# Values estimated by a neural network for materials that may not exist (not first-principles results)

When Ac₂O₂CN₂ (P3̄m1) is calculated with ML-r2SCAN, the bulk over shear modulus is 5.05.